Estimates, from a fitted model

Columns: ML-estimated H_V [GPa]; ML-estimated thermal conductivity [W/(cm K)]; ML-estimated polycrystalline Young's modulus [gigapascals]; ML-estimated formation enthalpy [eV per atom]; ML-estimated bulk modulus [gigapascals]
AuCoNiPt | 2.24 0.54 173 -0.03 199
Ni5P2 | 6.4 0.148 165 -0.53 196
CoDy3S5 | 4.25 0.0140 99 -1.9 78
EuInRh3 | 3.84 0.125 123 -0.50 133
Cs0.12Ag1.88HgO2 (space group No. 96) | 1.65 0.0091 36.0 -0.35 57
CO3 | 1.43 0.0387 14.3 -0.30 7.4
GdPd2.76Ni0.24 | 3.67 0.281 144 -0.79 136
Mn2SO | 2.86 0.0399 89 -1.5 83
Al4Na5Rb2 | 1.12 0.209 15.1 0.02 13.5
HfSe (space group No. 166) | 5.2 0.058 198 -1.3 138
CrCu4Er | 4.20 0.212 126 -0.12 113
LaSi2V2 (space group No. 139) | 7.1 0.072 173 -0.61 103
Gd2Hf | 1.16 0.086 70 -0.08 49.2
CCl2 | 0.81 0.0367 11.6 -0.19 8.4
ErS3SrTl | 1.97 0.0110 70 -1.9 47.3
Bi2CaZn2 | 1.59 0.0209 44.2 -0.40 47.2
Ge0.93Sn0.07 | 6.0 0.096 106 -0.01 71
Al6Ga7Mg16 | 3.25 0.365 64 -0.14 53
Cu23Lu6 | 3.84 0.58 117 -0.21 114
C2Cu3Ge (space group No. 194) | 6.5 0.157 133 0.44 109
Tb6CrO12 | 9.2 0.0232 166 -3.5 148
HfMoNbW | 5.0 0.500 174 -0.09 202
MgSi | 4.90 0.176 96 -0.10 61
Ca0.76La0.24Fe0.702Pd0.298As2 | 4.90 0.0123 101 -0.8 77